Ca4Ni2RuC5 in C2/m, No. 12 by ML-r2SCAN meta-GGA -> ΔHf -0.18 eV per atom
Tb2CuSi2 in Fmmm, No. 69 by ML-r2SCAN meta-GGA -> ΔHf -0.76 eV per atom
Ca2Pt2InGa3 in Cm by ML-r2SCAN meta-GGA -> ΔHf -0.82 eV per atom
YTaIn2 in P4/mmm, No. 123 by ML-r2SCAN meta-GGA -> ΔHf -0.27 eV per atom
Mn2InHf in P4/mmm by ML-r2SCAN meta-GGA -> ΔHf -0.14 eV per atom
Cd7Ni3O10 in Pmmn by ML-HSE06 hybrid DFT -> ΔHf -1.08 eV per atom
Rb21NaNb3As13S2 in C2/c, No. 15 by ML-r²SCAN+rVV10 -> ΔHf -0.76 eV per atom
LuBiIn2Mo2O12 in Pc, No. 7 by ML-r²SCAN+U -> ΔHf -2.19 eV per atom
NaBiHgCl6 in P312, No. 149 by ML-r²SCAN+U+rVV10 -> ΔHf -1.25 eV per atom
Pb(BF4)Br in C2/m, No. 12 by ML-r²SCANh -> ΔHf -2.60 eV per atom
KNb2S4 in P3, No. 143 by ML-r²SCAN+D4 -> ΔHf -1.40 eV per atom
Li4Mn2Si3O10 in C2/c, No. 15 by ML-r²SCAN+U -> ΔHf -2.70 eV per atom